formula; method; valence-band offset (film minus the substrate) [eV]
C2/m bismuth diselenide (100)/P42/mnm titanium dioxide (101); ML-r²SCAN+rVV10 with HSE06 band edges; 2.00
Pnnm bismuth oxysulfide (021)/F-43m gallium arsenide (111)B; ML-r²SCAN+rVV10 with HSE06 band edges; -1.51
Fm-3m SrO(100) on P63/mmc MoSe2(0001); ML-r²SCAN+rVV10 with HSE06 band edges; -0.04
Fm-3m lithium fluoride (100)/Immm CsS(010); ML-r²SCAN+rVV10 with HSE06 band edges; -5.24